Predictions of a model fitted to DFT:

| crystal | functional | remark | φ_Bn [eV] |
|---|---|---|---|
| VN(100) contact to single-layer WSSe (Se side down) | ML-r2SCAN+rVV10 with HSE06 band edges | this method failed a lab check | 0.57 |
| CuZn(110) contact to single-layer WS2 | ML-r2SCAN+rVV10 with HSE06 band edges | this method failed a lab check | 0.56 |
| monolayer MoSe2 on In(101) | ML-r2SCAN+rVV10 with HSE06 band edges | this method failed a lab check | 0.41 |
| As(0001) contact to single-layer α-In2Se3 (tetrahedral In down) | ML-r2SCAN+rVV10 with HSE06 band edges | this method failed a lab check | 0.57 |